Within ML-DFT-r2SCAN, Li8O3Cl5 (No. 166) is found to have a G-modulus of 24.2 GPa.